A fitted model's guesses for known or invented materials (not first-principles results)

| Crystal | Space group | Theory | Result |
|---|---|---|---|
| Li18Ta2PbO16 | Cmcm | ML-r2SCAN | frequency of the highest phonon mode 802 1/cm |
| MnAlF5 | Cmcm | ML-r2SCAN+U | mean-field critical temperature 11.3 K |